Predictions of a model fitted to DFT for known or invented materials:

[ML-r²SCAN] rhombohedral CuHf2N3(01-12) (space group R-3m, rhombohedral), from the bulk band edges: ionization energy = 4.44 eV